Estimated by a model fitted to DFT

crystal; case; method; result
3C-SiC; B on C's site next to interstitial Ni; ML-HSE06; binding energy for all-neutral constituents 1.53 eV
β-Ga2O3; complex of a Mg atom occupying a Ga site and a Sc atom occupying a Ga site; estimated HSE06; binding energy (positive if they attract) (Mg_Ga(0) + Sc_Ga(0) → Mg_Ga–Sc_Ga(0)) 0.06 eV